Surrogate-model predictions

* monoclinic hafnium(IV) oxide [#14], titanium-on-hafnium substitution complexed with a potassium interstitial: estimated HSE association energy ((Ti_Hf–K_i)⁻ from Ti_Hf²⁻ + K_i⁺, positive = bound) 1.14 eV
* wurtzite gallium mononitride, iodine-on-nitrogen substitution complexed with a nickel interstitial: estimated HSE association energy (Fermi energy at mid-gap, positive = bound) -0.09 eV
* diamond cubic elemental silicon [#227], hafnium substitutional complexed with a lithium interstitial: ML-estimated HSE association energy ((Hf_Si–Li_i)⁺ from Hf_Si⁰ + Li_i⁺, positive = bound) 0.18 eV
* alpha-aluminum(III) oxide [#167], bromine-on-oxygen substitution complexed with an iron-on-aluminum substitution: ML-estimated HSE association energy (neutral pair from neutral constituents, positive = bound) 4.66 eV
* beta-Ga2O3 [C2/m], In on Ga's site next to Re on Ga's site: ML-predicted HSE association energy ((In_Ga–Re_Ga)⁰ from In_Ga⁰ + Re_Ga⁰, positive = bound) 0.03 eV